Estimates for ideal, clean interfaces

{"formula": "Au (111) on top of TaN-terminated Ta2N (11−21)", "xc": "ML-estimated r2SCAN+rVV10", "remark": "this method has passed no lab check, and failed one on pairs that react", "work of separation W_sep [J/m2]": 3.12}
{"formula": "V3Sb (110) (Pm-3n) deposited on ZrC (100) (Fm-3m)", "xc": "ML-estimated r2SCAN+rVV10", "work of separation W_sep [J/m2]": 3.7}
{"formula": "LaGa2 (0001) (P6/mmm) deposited on Ti2InN (0001) (P6_3/mmc)", "xc": "ML-estimated r2SCAN+rVV10", "work of separation W_sep [J/m2]": 3.91}
{"formula": "Sr (111) on top of AlN (10−10)", "xc": "ML-estimated r2SCAN+rVV10", "remark": "this method failed its lab check", "work of separation W_sep [J/m2]": 1.56}
{"formula": "Bi (01-15) (R-3m) deposited on YNbO4 (010) (C2/c)", "xc": "ML-estimated r2SCAN+rVV10", "remark": "this method failed a lab check: work of separation", "work of separation W_sep [J/m2]": 0.27}
{"formula": "HfGe2 (021) (Cmcm) deposited on Zr5Si3 (10-10) (P6_3/mcm)", "xc": "ML-estimated r2SCAN+rVV10", "work of separation W_sep [J/m2]": 3.08}
{"formula": "Zr (10-10) (P6_3/mmc) deposited on Sb (0001) (R-3m)", "xc": "ML-estimated r2SCAN+rVV10", "work of separation W_sep [J/m2]": 2.33}
{"formula": "LiI (100) (Fm-3m) deposited on TiO2 (100) (P4_2/mnm)", "xc": "ML-estimated r2SCAN+rVV10", "work of separation W_sep [J/m2]": 0.28}
{"formula": "Pd (100) (Fm-3m) deposited on ScF3 (100) (Pm-3m)", "xc": "ML-estimated r2SCAN+rVV10", "remark": "this method failed a lab check: work of separation", "work of separation W_sep [J/m2]": 0.55}
{"formula": "P6/mmm NdGa2(10-11) on P-6m2 MoP(10-11)", "xc": "ML-estimated r2SCAN+rVV10", "work of separation W_sep [J/m2]": 2.83}
{"formula": "TaB (010) (Cmcm) deposited on PdHg (101) (P4/mmm)", "xc": "ML-estimated r2SCAN+rVV10", "work of separation W_sep [J/m2]": 3.67}
{"formula": "AuZn (111) (Pm-3m) deposited on HfS2 (0001) (P-3m1)", "xc": "ML-estimated r2SCAN+rVV10", "remark": "this method failed a lab check: work of separation", "work of separation W_sep [J/m2]": 0.63}